Approximate values from a learned model for real and hypothetical materials:

[ML-r2SCAN] Ti6Pd5Zn in Cmmm: formation enthalpy = -0.48 eV/atom
[ML-r2SCAN] Ba4Ni3Ge2P2Rh in Cmc21: formation enthalpy = -0.78 eV/atom
[ML-r2SCAN] TaNiP4 in C2/m: formation enthalpy = -0.49 eV/atom
[ML-PBEsol] NaFe4O4 in P-31m: formation enthalpy = -1.11 eV/atom
[ML-r2SCAN+rVV10] TaRe5Te8 in P1: formation enthalpy = -0.17 eV/atom
[ML-r2SCAN] Ga3In11 in Immm: formation enthalpy = 0.07 eV/atom
[ML-r2SCAN] LiSr2AtO6 in C2/m: formation enthalpy = -1.85 eV/atom
[ML-r2SCAN+rVV10] Mg3ZrBrCl19 in P-4m2: formation enthalpy = -1.32 eV/atom
[ML-r2SCAN] Sc6AgRh5 in Immm: formation enthalpy = -0.91 eV/atom
[ML-r2SCAN] Cs3AuPb4 in Pmmn: formation enthalpy = -0.39 eV/atom
[ML-r2SCAN] SrMgRh2 in P63/mmc: formation enthalpy = -0.28 eV/atom
[ML-r2SCAN+rVV10] Zr2Pb in I4/mmm: formation enthalpy = -0.32 eV/atom